Surrogate-model predictions

F-43m NbFeSb(110) covered by Pna21 ZnCl2(010) / estimated r2SCAN+rVV10 / interface separation energy 1.2 J/m²
Pnnm FeAs2(101) on Imma Zn2SnO4(001) [spinel (100)] / estimated r2SCAN+rVV10 / interface separation energy 1.5 J/m²
R-3m NaTmS2(10-14) on R-3m Bi4Te3(10-11) / estimated r2SCAN+rVV10 / interface separation energy 0.5 J/m²
Im-3m Nb(111) covered by Pm-3m ScPd3(100) / estimated r2SCAN+rVV10 / interface separation energy 3.7 J/m²
Ia-3 Pr2O3(110) on Pnma LaGaO3(001) / estimated r2SCAN+rVV10 / interface separation energy 1.6 J/m²
Cmcm TlI(001) covered by Im-3m Nb(111) / estimated r2SCAN+rVV10 (remark: this method failed a lab check: work of separation) / interface separation energy 1.3 J/m²
Pt(111) on a M′-fergusonite-structured YTaO4(−111) substrate / estimated r2SCAN+rVV10 (remark: this method failed a lab check: a work of adhesion's change between two substrates) / work of interfacial separation per unit area 1.1 J/m²
Fm-3m ZrO2(110) covered by Fd-3m Ge(111) / estimated r2SCAN+rVV10 / interface separation energy 1.2 J/m²